Approximate values: calculated results with some random noise added.

Entry for migration of the C_O–V_O pair in SrTiO3 (#140, tetragonal, net charge 0): approximate r2SCAN ΔE_m for 3D migration = about 2.2 eV.
We report the approximate r²SCAN+rVV10 with HSE06 band edges conduction band step from the substrate to the film for cubic Y2Ti2O7(100)/ferroelectric orthorhombic HfO2(100) as -2.14 eV.
For the conduction band step from InP to In0.5Ga0.5As for the In0.5Ga0.5As-on-InP(001) heterointerface, the approximate r2SCAN value is -0.40 eV.
Here the partitioning energy (bulk Al0.25Ga0.75N minus bulk GaN) for iron substituted for aluminum or gallium at the interface between Al0.25Ga0.75N and the GaN(0001) substrate (2.85×10¹⁴ cm⁻²) is given by approximate HSE06 as -0.10 eV.
Going by approximate HSE06, the impurity energy at the interface relative to the Ge interior for thallium occupying the germanium site at the interface of GaAs grown on (001)-oriented germanium (1.55×10¹⁴ cm⁻²) should be -0.6 eV.
